# Learned estimates of DFT results (not simulated directly)

Sc3Ni6Ga2 (Im-3m), Ga migration by the interstitial mechanism, path: the easiest by ML-r2SCAN on a learned potential's paths => migration barrier 0.85 eV
orthorhombic Li₄Pd₃Ga(001) surface (Immm, orthorhombic) by ML-RPBE => Ead of S using RPBE -1.94 eV
monoclinic BaAsSe₃ (P2₁/c, monoclinic), oxygen on the selenium site (O(Se)), under the most favorable growth conditions for the defect by ML-r2SCAN+rVV10 with HSE06 band edges (remark: further charges may be stable) => defect formation energy E^f for a mid-gap Fermi level 0.59 eV
a-La₀.₆Sn₀.₄O₁.₂₄N₀.₃₁ on a GaN substrate by ML-r2SCAN with hybrid band edges (remark: a learned potential made the glass; this method failed a lab check) => CBO (insulator relative to the semiconductor) 0.27 eV
orthorhombic Y₂Zn₂O₅ (Pbcn, orthorhombic) by ML-HSE06 => high-frequency dielectric constant ε∞ 3.71
tetragonal TeTaFe (P4/nmm, tetragonal) by ML-r2SCAN => Drude plasma energy ħΩ_p 2.73 eV
α-Co₂Si(100) on a rhombohedral Bi₂Te₂Se(0001) substrate by ML-r2SCAN+rVV10 (remark: this method failed a lab check) => separation work 2.07 J/m^2
La2TiBi3F19 (P2) by ML-r2SCAN => shear modulus of elasticity 21.0 GPa
tetragonal ScNi₅Pd₁₂ (P4/mmm, tetragonal) by ML-r2SCAN => formation enthalpy -0.16 eV per atom
CsBa2Zn3InSe8 (Cc) by ML-r2SCAN+rVV10 => direction-averaged phonon thermal conductivity of the isotopically pure crystal at 300 K from the Boltzmann transport equation with r2SCAN 0.44 W/mK
orthorhombic V₂AlB₂ (Cmmm, orthorhombic), boron vacancy hopping, path: the easiest by ML-r2SCAN on a learned potential's paths => migration barrier 1.13 eV
monoclinic Ba₃SrO₃ (P2₁/m, monoclinic) by ML-r2SCAN => bulk modulus 39.2 GPa
cubic SrNi₂(110) surface (Fd-3m, cubic) by ML-r2SCAN => WF 2.87 eV
orthorhombic K₂Sb₄O₁₁ (Pmma, orthorhombic) by ML-r2SCAN => effective hole mass 6.8 mₑ
I-42d ZnSnP2(110) on Fd-3m Si(111), fit 3 by ML-r2SCAN+rVV10 with HSE06 band edges => VBM of the film relative to the substrate -0.27 eV
cubic Au₂ZrIn(211) surface (Fm-3m, cubic) by ML-PBEsol => WF 4.27 eV